Learned estimates of DFT results for known or invented materials (not first-principles results)

| formula | symmetry | case | theory | remark | result |
|---|---|---|---|---|---|
| cadmium oxyorthosilicate (Cd3SiO5) | P4/nmm, no. 129 | P_Si center | ML-HSE06 | further charges may be stable | E(0/+) - E_VBM 2.58 eV |
| Rb2CsBa2W2O8(VO4) | P-1 | - | ML-r2SCAN0 | - | static relative permittivity 6.9 |
| Zn9Ga7P9S8 | P212121 | temperature: 300 | ML-r2SCAN | - | average lattice thermal conductivity κL at 300 K without isotope scattering (Boltzmann transport equation, r2SCAN) 12.5 W/(m K) |
| a-HfO2–Al2O3–ZrO2 (88 mol% HfO2, 8.7 mol% Al2O3, 3.3 mol% ZrO2) | - | - | ML-r2SCAN+rVV10 | a learned potential made the glass | modulus of elasticity in tension 153 GPa |